CdCu8PdPbW8O36 (P-1) by ML-r2SCAN+U => shear modulus of elasticity 45.4 GPa
Sr4AgSn16Rh (Pmmm) by ML-DFT-r2SCAN => shear modulus of elasticity 18.6 GPa
SrGaNiTe2Pd (R-3m) by ML-r2SCAN+rVV10 => shear modulus of elasticity 20.8 GPa
TlTaS3 (Pnma) by ML-DFT-r2SCAN => shear modulus of elasticity 15.4 GPa